crystal	symmetry	system	theory	remark	result
Tb$_{2}$La$_{3}$SrSe$_{7}$	I4$_{1}$md	-	ML-DFT (r2SCAN)	-	bulk resistivity at room temperature 41.9 micro-ohm cm
1L BiOBr supported on Rh (111)	-	-	ML-r2SCAN+rVV10 with HSE06 band edges	this method failed a lab check	φ$_{Bn}$ -0.33 eV
cubic antiperovskite K$_{3}$OI	-	chlorine-for-oxygen substitution	ML-r2SCAN+rVV10 with HSE06 band edges	further charges may be stable	(0/+) donor level above the valence band 2.27 eV
lanthanum antimonide(0001)	P-6m2	-	ML-DFT (PBEsol)	-	workfunction 2.62 eV
Zr$_{3}$KN$_{4}$	Pm-3m	neutral nitrogen-site vacancy, in the nitrogen-rich limit	ML-DFT (r2SCAN)	-	E$_{f}$ 3.03 eV
SrCdSbF	P4/nmm	(101) surface, from the bulk band edges	ML-hybrid DFT (HSE06)	-	VBM depth below vacuum 3.72 eV
Sr5Sn3	I4/mcm	(001) surface	ML-DFT (r2SCAN)	-	surface formation energy 0.65 J m-2
Sr$_{2}$GeSe$_{5}$O$_{4}$	P2/c	-	ML-r2SCAN+rVV10	-	bulk modulus K 39.4 GPa
β-AlGa$_{0.75}$In$_{0.25}$O$_{3}$/β-Al$_{1.25}$In$_{0.5}$Ga$_{0.25}$O$_{3}$, strained to β-Al$_{0.5}$Ga$_{1.5}$O$_{3}$ (−201)	-	-	an ML model of a dielectric-dependent hybrid with spin–orbit coupling	this method failed a lab check	VBO (β-AlIn$_{0.25}$Ga$_{0.75}$O$_{3}$ − β-Al$_{1.25}$In$_{0.5}$Ga$_{0.25}$O$_{3}$) -0.18 eV
β-Ga$_{2}$O$_{3}$ (100)–LaRu$_{2}$ interface	-	-	ML-DFT (r2SCAN)	-	interfacial energy σ -3.15 J m-2
Ca$_{2}$PGa$_{7}$(101)	P-4m2	-	ML-DFT (r2SCAN)	-	surface formation energy 0.69 J m-2
Ge$_{2}$As$_{2}$Se$_{5}$	P-3m1	-	ML-G0W0 with spin-orbit coupling	-	predicted band-gap energy 0.55 eV
RuGe	P2$_{1}$3	silver-for-germanium substitution, growth conditions most conducive to defect formation	ML-r2SCAN with HSE06 band edges	further charges may be stable	defect formation enthalpy with the Fermi energy at midgap 1.47 eV
Dy2(SeO4)3	Pbcn	-	ML-hybrid DFT (HSE06)	-	ε$_{inf}$ 2.46
a-Si$_{0.5}$Zr$_{0.43}$Ta$_{0.07}$O$_{2.04}$	-	-	ML-hybrid DFT (HSE06)	a learned potential made the glass	predicted electronic gap counting tail states 5.24 eV
O-terminated diamond (110)–HfGe$_{2}$ interface	-	-	ML-DFT (r2SCAN)	-	interfacial energy σ -3.22 J m-2